Task: estimate the ML-DFT-PBEsol result for Nd3Cu4Ga2Ge2 in #71.
Answer: room-temperature resistivity 38.2 μΩ·cm

Q: What does ML-DFT-r2SCAN give for SrLaC4 in #12?
A: The room-temperature resistivity is 24.1 μΩ·cm.

Q: What does ML-DFT-PBEsol give for Ba5B6Sb4Rh14 in C2/m?
A: The room-temperature resistivity is 51 μΩ·cm.

Q: What does ML-DFT-r2SCAN give for LuHfTaGa3Ag10 in #99?
A: The room-temperature resistivity is 21.6 μΩ·cm.

Task: estimate the ML-DFT-r2SCAN result for Y2NH2 in #164.
Answer: room-temperature resistivity 21.4 μΩ·cm

Task: estimate the ML-PBEsol with spin–orbit coupling result for Zr6Pb3C4 in R3m.
Answer: room-temperature resistivity 21.5 μΩ·cm

Task: estimate the ML-DFT-r2SCAN result for V2CrNi9 in P4/mmm.
Answer: room-temperature resistivity 36.1 μΩ·cm

Task: estimate the ML-DFT-r2SCAN result for Al3Fe4N4O9 in #12.
Answer: room-temperature resistivity 92 μΩ·cm